Surrogate-model predictions

| Compound | Space group | Case | Functional | Remark | Result |
|---|---|---|---|---|---|
| 4H-SiC | - | Lu_i diffusion, charge state +1 | ML-r²SCAN | - | migration barrier 2.24 eV |
| CdTe | - | Ge incorporated on the Cd sublattice neighboring a H interstitial | ML-predicted HSE | shallow levels aren't counted | transition level below conduction band (+3/+1) 1.28 eV |
| AlN | - | Li incorporated on the Al sublattice neighboring an Al-site vacancy | ML-HSE | - | binding energy (positive if they attract) (Li_Al(-1) + v_Al(0) → Li_Al–v_Al(-1)) 0.69 eV |
| monoclinic ZrO2 | P2_1/c, no. 14 | Cu incorporated on the Zr sublattice neighboring W incorporated on the Zr sublattice | ML-HSE | shallow levels aren't counted | transition level above valence band (-2/-3) 4.21 eV |
| orthorhombic Si2N2O | - | diffusion of the Se_N-V_N complex, charge state +2 | ML-predicted r²SCAN | - | migration barrier 4.49 eV |
| 2H-WSe2 | - | In incorporated on the W sublattice neighboring a Co interstitial | ML-HSE | - | binding energy (positive if they attract) (In_W(-1) + Co_i(+1) → In_W–Co_i(0)) 0.55 eV |
| wurtzite BeO | P63mc | Sb on Be's site next to a vacancy of Be | surrogate HSE | shallow levels aren't counted | transition level above valence band (+3/+2) 0.13 eV |
| Si | - | substitutional Ag neighboring substitutional Au | surrogate HSE | - | binding energy (positive if they attract) (Ag_Si(-1) + Au_Si(-1) → Ag_Si–Au_Si(-2)) 1.45 eV |